Approximate values from a learned model (not first-principles results).

Compound; Symmetry; Theory; Shear modulus [GPa]
Y2CuIn; No. 11; ML-r²SCAN+rVV10; 32
ordered Co2Ge0.5Si0.5; No. 156; ML-r2SCAN; 81
ScV6C6; No. 191; ML-r2SCAN; 182
Mo3BiTe3; No. 11; ML-r²SCAN+rVV10; 20
Mg3AgAu2; No. 164; ML-r2SCAN; 32
NaBa2NpO6; No. 12; ML-r2SCAN; 32
Ni4InSn3; No. 59; ML-r2SCAN; 56
BaSiAs2S6; P21/c; ML-r²SCAN+rVV10; 12
Sc6V2C7; Fm-3m; ML-r2SCAN; 121
PoTeSe; No. 19; ML-r2SCAN; 9
ZnInAl4As5S; Pmc21; ML-r2SCAN; 38
K2AgZn(SCN)5; No. 31; ML-r2SCAN; 6
K2Ge2O4·H2O; No. 15; ML-r2SCAN; 15
Sr2InSn; No. 11; ML-r2SCAN; 23
LaZn2Ge; P4/mmm; ML-r2SCAN; 39
In5Ga2Sn4Ir14; No. 99; ML-r2SCAN; 77
Gd2WO6; P42/mnm; ML-PBEsol; 65
CaBiTaO5; No. 61; ML-r²SCAN+U; 45
La3Y5NiW; P312; ML-r2SCAN; 20
Na2SiTe3; C2/m; ML-r2SCAN; 7
Ga3O4; No. 12; ML-r2SCAN; 55
YGeNbO6; No. 14; ML-r2SCAN; 69
CaZn2Rh5; No. 71; ML-r2SCAN; 54
Ba2SrB3H3O9; No. 12; ML-r2SCAN; 29